Estimates, from a fitted model

For each compound: ML-estimated thermal conductivity κ [W/(m K)]; ML-estimated formation energy [eV/atom]; ML-estimated volume per atom [Å³]; ML-estimated Debye characteristic temperature [kelvins]; ML-estimated shear modulus [GPa]
F4̄3m ZrClSb is 3.41 -1.23 26 222 23
RbTaBr₆ is 0.54 -1.35 33 102 5.0
Cs₃P is 0.492 -0.39 43 108 5.2
Ga₀.₉₄In₀.₀₆Sb is 12.7 -0.20 29 264 32
Zn₄GeAs₂P₂ is 2.68 -0.29 19.6 334 43
Ba3Sr2Co4Ag12P10 is 6.8 -0.48 19.4 234 37
Sr5Ga2P6 is 1.64 -1.08 26 309 31
YbP₂Os₂ is 15.3 -0.79 15.6 279 79
Sr₂Zr₃SiGe₅ is 8.4 -0.75 21 330 57
Ba₁₁Ho₄Zr₆O₂₉ is 2.16 -3.59 16.2 424 72
I4/m Ba₅Gd₈Cd₄O₂₁ is 1.46 -3.08 15.8 325 54
C2/c Sr₂CdMgAl₂F₁₄ is 1.66 -3.74 12.6 395 34
F4̄3m Zn₀.₅Be₀.₅O is 23.3 -2.44 9.1 645 90
RbPt2S3 is 3.25 -0.70 24 166 14
BaSi₈As₄ is 3.75 -0.25 22 365 41
MnFO₃ is 2.37 -1.21 12.8 276 13
NaSm(WO₄)₂ is 2.54 -2.68 13.0 325 39
AgNdO₂ is 4.73 -2.37 18.2 255 28
LiAg₃(MnS₃)₂ is 0.96 -0.56 19.8 216 16
Rb₃Bi₂I₆Cl₃ is 0.236 -1.15 41 122 6.9
Rb₂Nb₀.₉Ta₀.₁AgSe₄ is 0.66 -1.00 32 140 7.6
NaBi4Cl13 is 0.469 -1.13 27 159 9
VGe₂HSe₆ is 1.20 -0.42 23 187 14
P4₂/n OsI₄O₁₂ is 1.66 -0.41 15.1 225 19
SrSiBi6O12 is 0.93 -1.76 15.4 258 32
Ge₀.₉Cr₀.₁Te is 1.20 -0.18 27 212 22
Nb₅GeSb₂ is 10.0 -0.46 18.4 348 80
SiAg₈HgTe₆S is 0.191 -0.17 26 132 11
YCd₄Fe₃O₁₀ is 3.44 -1.84 12.2 402 51
Sr3LaO3Cl3 is 1.64 -3.25 21 296 29
Er₀.₅Tm₀.₅PO₄ is 5.9 -3.38 11.8 493 66
Al₃Fe₅O₁₂ is 9.2 -2.35 10.0 680 90